formula; symmetry; method; lowest-energy plasmon [eV]
Sc6InMg; P4/mmm; ML-r2SCAN meta-GGA; 12.5
Ta₃Re₂GeRu₄Pt₂; Pmmm, No. 47; ML-r2SCAN meta-GGA; 17.3